Rough figures, taken from calculations and perturbed at random.

In the case of Cl migration by the vacancy mechanism in Y2O3 (Ia-3, bixbyite, on O's site, paired with a vacancy of O, charge +3), the top of the highest hop in which the guest moves from approximate r2SCAN meta-GGA is 1.6 eV.
Modelling migration of the C_N–V_N pair in rock salt titanium mononitride (Fm-3m, No. 225) with approximate r2SCAN meta-GGA, one finds that the top of the highest hop in which the guest moves is 5.0 eV.
In approximate r2SCAN meta-GGA, the top of the highest hop in which the guest moves associated with migration of the Au_Co–V_Co pair in hcp cobalt (P63/mmc, No. 194) is 0.74 eV.
In the approximate r2SCAN meta-GGA description of migration of the S_N–V_N pair in WC-type tantalum mononitride (P-6m2, No. 187), the top of the highest hop in which the guest moves is 4.61 eV.
Turning to migration of the Ge_W–V_W pair in bcc tungsten (Im-3m, No. 229), the approximate r2SCAN meta-GGA top of the highest hop in which the guest moves amounts to about 0.07 eV.
